Estimates, from a fitted model

For each compound: ML-estimated thermal conductivity κ [W m⁻¹ K⁻¹]; ML-estimated formation enthalpy [eV/at.]
ZnH6C2Se2O6 | 1.21 -0.96
AlRbS2 | 1.66 -1.57
Cr6ZnP4 | 3.76 -0.46
BiMoSr2O6 (R-3, rhombohedral) | 1.43 -2.41
CuSrSiO4 | 3.22 -2.63
K3Sb2Br6Cl3 | 0.407 -1.32
Pr4H6S3N8C3 | 2.20 -0.90
Na2SiH14S10 | 1.35 -0.45